Estimated by a model fitted to DFT

compound	system	method	binding energy (positive if they attract) (B_Hf(-3) + F_i(-1) → B_Hf–F_i(-4)) [eV]
m-HfO2	F–B complex (F_i–B_Hf)	estimated HSE06	0.03